Values estimated by a neural network for possibly hypothetical materials (not simulated directly).

Task: estimate the ML-r²SCAN result for SrGaAl$_{2}$ (space group #38).
Answer: absorption cross section per unit volume of a small sphere in water from 700 to 1350 nm 4.67 μm²/μm³

Q: What does ML-r²SCAN give for Cd$_{2}$AuSiS$_{4}$ (space group #121)?
A: The absorption cross section per unit volume of a small sphere in water from 700 to 1350 nm is 8.32 μm²/μm³.

Task: estimate the ML-r²SCAN result for Y4Ge3Pd9Au7 (space group Pmm2).
Answer: absorption cross section per unit volume of a small sphere in water from 700 to 1350 nm 5.36 μm²/μm³

Q: What does ML-r²SCAN give for NiRu$_{5}$Al$_{6}$ (space group #71)?
A: The absorption cross section per unit volume of a small sphere in water from 700 to 1350 nm is 9.3 μm²/μm³.

Task: estimate the ML-r²SCAN result for AlAuZn$_{2}$ (space group #123).
Answer: absorption cross section per unit volume of a small sphere in water from 700 to 1350 nm 1.94 μm²/μm³

Task: estimate the ML-r²SCAN result for Mg$_{2}$Au$_{3}$P$_{2}$ (space group #123).
Answer: absorption cross section per unit volume of a small sphere in water from 700 to 1350 nm 6.93 μm²/μm³

Task: estimate the ML-r²SCAN result for CaNi9P5 (space group I4mm).
Answer: absorption cross section per unit volume of a small sphere in water from 700 to 1350 nm 5.83 μm²/μm³

Task: estimate the ML-r²SCAN result for LiY16Si31 (space group Fmm2).
Answer: absorption cross section per unit volume of a small sphere in water from 700 to 1350 nm 4.51 μm²/μm³

Task: estimate the ML-r²SCAN result for Er$_{2}$Zn$_{5}$Si$_{3}$ (space group #123).
Answer: absorption cross section per unit volume of a small sphere in water from 700 to 1350 nm 4.16 μm²/μm³

Q: What does ML-r²SCAN give for Ga$_{2}$CoNi$_{2}$Au$_{3}$ (space group #123)?
A: The absorption cross section per unit volume of a small sphere in water from 700 to 1350 nm is 3.99 μm²/μm³.

Task: estimate the ML-r²SCAN result for Co$_{2}$HfBi (space group #123).
Answer: absorption cross section per unit volume of a small sphere in water from 700 to 1350 nm 4.24 μm²/μm³

Q: What does ML-r²SCAN give for CaYPtZn (space group #216)?
A: The absorption cross section per unit volume of a small sphere in water from 700 to 1350 nm is 6.65 μm²/μm³.

Q: What does ML-r²SCAN give for Sc$_{24}$Al$_{12}$Zn$_{2}$Co$_{3}$Ag$_{2}$ (space group #186)?
A: The absorption cross section per unit volume of a small sphere in water from 700 to 1350 nm is 5.12 μm²/μm³.

Task: estimate the ML-r²SCAN result for La$_{6}$Bi$_{3}$Rh$_{2}$O$_{10}$ (space group #139).
Answer: absorption cross section per unit volume of a small sphere in water from 700 to 1350 nm 10.6 μm²/μm³

Task: estimate the ML-r²SCAN result for LaPt$_{4}$Te (space group #216).
Answer: absorption cross section per unit volume of a small sphere in water from 700 to 1350 nm 4.60 μm²/μm³

Q: What does ML-r²SCAN give for YHf$_{4}$Th$_{4}$TiRu$_{10}$ (space group #164)?
A: The absorption cross section per unit volume of a small sphere in water from 700 to 1350 nm is 4.58 μm²/μm³.

Q: What does ML-r²SCAN give for TiCr$_{3}$Si$_{2}$C$_{2}$ (space group #156)?
A: The absorption cross section per unit volume of a small sphere in water from 700 to 1350 nm is 4.79 μm²/μm³.

Q: What does ML-r²SCAN give for CaHf$_{6}$Al$_{6}$Zn$_{8}$Ni$_{3}$ (space group #38)?
A: The absorption cross section per unit volume of a small sphere in water from 700 to 1350 nm is 3.88 μm²/μm³.

Q: What does ML-r2SCAN+rVV10 give for YSnBi3Sb4 (space group P-1)?
A: The absorption cross section per unit volume of a small sphere in water from 700 to 1350 nm is 2.67 μm²/μm³.

Q: What does ML-r²SCAN give for TiCu$_{2}$Al (space group #119)?
A: The absorption cross section per unit volume of a small sphere in water from 700 to 1350 nm is 6.17 μm²/μm³.

Task: estimate the ML-r²SCAN result for Pd$_{3}$Ag (space group #139).
Answer: absorption cross section per unit volume of a small sphere in water from 700 to 1350 nm 3.93 μm²/μm³

Task: estimate the ML-r²SCAN result for Nb4ZnGeN2 (space group P-6m2).
Answer: absorption cross section per unit volume of a small sphere in water from 700 to 1350 nm 4.18 μm²/μm³

Task: estimate the ML-r2SCAN+rVV10 result for Ba$_{2}$Co$_{2}$Ga (space group #166).
Answer: absorption cross section per unit volume of a small sphere in water from 700 to 1350 nm 7.72 μm²/μm³

Q: What does ML-r²SCAN give for Mo5Mg4 (space group P63/mcm)?
A: The absorption cross section per unit volume of a small sphere in water from 700 to 1350 nm is 4.04 μm²/μm³.

Task: estimate the ML-r²SCAN result for FeNiO (space group Imm2).
Answer: absorption cross section per unit volume of a small sphere in water from 700 to 1350 nm 6.43 μm²/μm³

Task: estimate the ML-r²SCAN result for Mg2Ni2Zn3Ga (space group Cm).
Answer: absorption cross section per unit volume of a small sphere in water from 700 to 1350 nm 5.02 μm²/μm³

Q: What does ML-r²SCAN give for Sr$_{2}$Zn$_{4}$In$_{3}$Si (space group #115)?
A: The absorption cross section per unit volume of a small sphere in water from 700 to 1350 nm is 6.52 μm²/μm³.

Q: What does ML-r²SCAN give for Sr$_{3}$La$_{10}$Y$_{3}$Si$_{18}$Ni$_{10}$ (space group #38)?
A: The absorption cross section per unit volume of a small sphere in water from 700 to 1350 nm is 6.34 μm²/μm³.

Task: estimate the ML-r²SCAN result for CaRh$_{2}$PdGa$_{4}$ (space group #166).
Answer: absorption cross section per unit volume of a small sphere in water from 700 to 1350 nm 5.12 μm²/μm³

Task: estimate the ML-r²SCAN result for ThTlCo2Ni2SnBi (space group Cm).
Answer: absorption cross section per unit volume of a small sphere in water from 700 to 1350 nm 4.92 μm²/μm³

Q: What does ML-r²SCAN give for Sc$_{3}$AgIn$_{3}$Sn$_{2}$ (space group #189)?
A: The absorption cross section per unit volume of a small sphere in water from 700 to 1350 nm is 4.61 μm²/μm³.

Q: What does ML-r²SCAN give for Ti$_{2}$BiO (space group #65)?
A: The absorption cross section per unit volume of a small sphere in water from 700 to 1350 nm is 4.94 μm²/μm³.